Estimates from a network trained on simulations for possibly hypothetical materials (not calculations).

crystal & symmetry & case & functional & remark & result \\
\hline
Cd4Ta2O9 & P-3c1 & - & ML-HSE06 hybrid DFT & - & ε_inf 4.19 \\
YSc7O12 & P-1 & Mg_Y & ML-HSE06 hybrid DFT & further charges may be stable & trap level Et − Ev (+1/0) 0.68 eV \\
sodium antimonate (NaSbO3) & R-3 & - & ML-r2SCANh & - & ε_inf 2.99 \\
In0.6875Al0.3125As0.875P0.125/In0.0625Al0.9375As on AlAs0.375Sb0.625(001) & - & - & ML-HSE06 + spin-orbit coupling & this method failed a lab check & CBM of In0.0625Al0.9375As relative to In0.6875Al0.3125As0.875P0.125 0.39 eV \\
As40Te37Se23 glass & - & - & ML-r2SCAN+rVV10 & a learned potential made the glass & per-atom formation energy 0.07 eV atom⁻¹ \\
Ca4P2C3 & P6_3/mmc & - & ML-r2SCAN meta-GGA & - & predicted bandgap energy 0.23 eV \\
HfZn2Ge2 & Cmcm & (0 0 1)-oriented surface & ML-r2SCAN meta-GGA & - & surface energy σ 1.00 J/m2 \\
SrCu2GeP & Cmcm & - & ML-HSE06 hybrid DFT & - & predicted bandgap energy 0.00 eV \\
junction between Al0.1875Ga0.8125As0.5625P0.4375 and AlxGa1−xAs (x = 0.3125) on a (001) GaAs substrate & - & - & ML-HSE06 + spin-orbit coupling & this method failed a lab check & VBM of Al0.1875Ga0.8125As0.5625P0.4375 relative to Al0.3125Ga0.6875As -0.06 eV \\
In2Ga3BiS6 & P6_3mc & - & ML-r2SCAN meta-GGA & without LO-TO splitting & maximum zone-center phonon frequency (no LO-TO splitting) 356 1/cm \\
Ta(110) deposited on rutile-structured MgF2(100) & - & - & ML-r2SCAN+rVV10 with HSE06 band edges & - & Ec − EF at the interface 2.62 eV \\
LiNi4Ge2 & P4_2/mnm & (1 0 1)-oriented surface & ML-r2SCAN meta-GGA & - & surface energy σ 1.46 J/m2 \\
Sr2TmCuPd2O12 & P-1 & - & ML-r2SCAN meta-GGA & - & E_f -1.47 eV atom⁻¹ \\
Na3TcO4 & P2/c & (1 1 1)-oriented surface & ML-r2SCAN+rVV10 & - & ionization energy 2.95 eV \\
AgSbSnSe3 & Cmcm & - & ML-r2SCAN meta-GGA & - & hole mass 0.37 m_e \\
Pnnm CaCl2(100) on R-3m Al4C3(0001) & - & - & ML-r2SCAN+rVV10 & this method failed a lab check & work of separation W_sep 0.14 J/m2 \\